These calculated values have been blurred a little, so none is exact.

Approximate HSE06 | Ge_{Zr}–C_{O} in monoclinic zirconia | (+2/-2) CTL above the VBM | 3.78 eV
Note on Ca on Al's site next to Mg on Al's site in alpha-Al2O3 (R-3c) (remark: the host may rearrange around Ca_Al–Mg_Al(+1)): (+1/0) CTL above the VBM with approximate HSE06 is 0.80 eV.
System: Ge_{Y}–F_{O} in bixbyite yttrium oxide; functional: approximate PBE0; (+2/0) CTL above the VBM: about 4.03 eV.
With the approximate HSE06 functional, the (+1/-1) CTL above the VBM for Oᵢ–Zr_{Y} in bixbyite yttrium oxide works out to about 1.8 eV.
Applied to Vac_{O}–P_{Si} in quartz (silica) (No. 154), approximate PBE0 gives the acceptor ionization energy (0/-1) as about 6.34 eV.
Property: (-2/-3) CTL above the VBM; system: N_{O}–Ca_{Hf} in monoclinic hafnium oxide (No. 14); approximate PBE0 value: about 2.40 eV.
With the approximate PBE0 functional, the (+1/0) CTL above the VBM for Ca on Al's site next to a vacancy of N in wurtzite AlN (P63mc) works out to 2.21 eV.
In this work, the (-1/-2) CTL above the VBM for a vacancy of W next to a vacancy of W in 2H-WSe2 (P63/mmc) (remark: the host may rearrange around v_W–v_W(-1)) at the approximate r2SCAN level is about 0.08 eV.
In the approximate r2SCAN description of B_{N} in h-boron nitride (remark: B_N(+1) may not be converged), the (+1/0) CTL above the VBM is about -0.02 eV.
